Surrogate-model predictions

We ran estimated r2SCAN+rVV10 on NaI(110) on KPrTe2(10-14) and found that its interfacial work of separation is 0.34 J m-2.